Estimated by a model fitted to DFT

formula  symmetry  system  method  result
h-BN  -  complex formed by a B-on-N antisite and interstitial Ni  ML-predicted HSE  E<sub>b</sub> (isolated defects minus complex) for B<sub>N</sub><sup>0</sup> + Ni<sub>i</sub><sup>+</sup> -> (B<sub>N</sub>–Ni<sub>i</sub>)<sup>+</sup> 2.02 eV
alpha-GaN  -  complex formed by a Sc-on-Ga substitution and a Sr-on-Ga substitution  surrogate HSE  E<sub>b</sub> (isolated defects minus complex) for Sc<sub>Ga</sub><sup>0</sup> + Sr<sub>Ga</sub><sup>0</sup> -> (Sc<sub>Ga</sub>–Sr<sub>Ga</sub>)<sup>0</sup> 0.06 eV
4H-SiC  P63mc  N on Si's site next to S on Si's site  ML-predicted HSE  E<sub>b</sub> (isolated defects minus complex) for N<sub>Si</sub><sup>-</sup> + S<sub>Si</sub><sup>0</sup> -> (N<sub>Si</sub>–S<sub>Si</sub>)<sup>-</sup> 1.28 eV
baddeleyite-type HfO<sub>2</sub>  -  complex formed by a P-on-O substitution and a W-on-Hf substitution  ML-predicted HSE  E<sub>b</sub> (isolated defects minus complex) for P<sub>O</sub><sup>-</sup> + W<sub>Hf</sub><sup>-</sup> + e⁻ -> (P<sub>O</sub>–W<sub>Hf</sub>)<sup>3-</sup> 0.74 eV
cubic GaAs  -  complex formed by a Lu-on-Ga substitution and a Mn-on-Ga substitution  estimated HSE  E<sub>b</sub> (isolated defects minus complex) for Lu<sub>Ga</sub><sup>0</sup> + Mn<sub>Ga</sub><sup>0</sup> -> (Lu<sub>Ga</sub>–Mn<sub>Ga</sub>)<sup>0</sup> 0.12 eV
diamond cubic Si  Fd-3m  Se on Si's site next to interstitial Na  ML-predicted HSE  E<sub>b</sub> (isolated defects minus complex) for Se<sub>Si</sub><sup>+</sup> + Na<sub>i</sub><sup>+</sup> -> (Se<sub>Si</sub>–Na<sub>i</sub>)<sup>2+</sup> -0.21 eV
sapphire (Al<sub>2</sub>O<sub>3</sub>)  -  complex formed by a Ti-on-Al substitution and interstitial F  ML-HSE  E<sub>b</sub> (isolated defects minus complex) for Ti<sub>Al</sub><sup>-</sup> + F<sub>i</sub><sup>-</sup> -> (Ti<sub>Al</sub>–F<sub>i</sub>)<sup>2-</sup> 0.06 eV
monoclinic ZrO<sub>2</sub>  P2<sub>1</sub>/c  complex formed by an Al-on-Zr substitution and a Zr monovacancy  estimated HSE  E<sub>b</sub> (isolated defects minus complex) for Al<sub>Zr</sub><sup>0</sup> + V<sub>Zr</sub><sup>0</sup> -> (Al<sub>Zr</sub>–V<sub>Zr</sub>)<sup>0</sup> 1.09 eV
α-quartz SiO<sub>2</sub>  -  complex formed by a Si monovacancy and interstitial Cu  ML-estimated HSE  E<sub>b</sub> (isolated defects minus complex) for V<sub>Si</sub><sup>3-</sup> + Cu<sub>i</sub><sup>+</sup> -> (V<sub>Si</sub>–Cu<sub>i</sub>)<sup>2-</sup> 5.61 eV